At the ML-r²SCAN level, the (100) surface of MgZrSb2O8 (space group Immm) shows an ionization energy of 7.74 eV.
At the ML-r²SCAN level, ScHf3N5 (space group R-3m) shows an average electron effective mass of 0.53 m0.